# Neural-network predictions for possibly hypothetical materials

We ran ML-r2SCAN+rVV10 on BaMg2As2(0001)/CuCl(110) (remark: this method failed a lab check) and found that its work of separation is 0.83 J/m².
When Co_i in Sr3AsN (Pm-3m, no. 221) is calculated with an ML model of the study of a defect (r2SCAN+rVV10, against HSE06's band edges) (remark: further charges may be stable), the defect's formation energy in mid-gap, under the growth that favours it is 1.89 eV.